Approximate values from a learned model for materials that may not exist.

Formula; Symmetry; Theory; Static dielectric constant ε_0
monoclinic GaScO3; Cc, #9; ML-r2SCAN+U and HSE06; 11
orthorhombic MgHg2S3; Imm2, #44; ML-r2SCAN and r2SCAN+rVV10; 14